| formula | symmetry | method | mean sound speed [km/s] |
|---|---|---|---|
| SrLaOsS₆ | P3̄1c | ML-r2SCAN | 2.23 |
| NiSeF | C2/m | ML-r2SCAN+rVV10 | 2.20 |